{"formula": "Cr2Ni9Sb", "sg": "No. 123", "xc": "ML-r2SCAN meta-GGA", "incompressibility [GPa]": 192}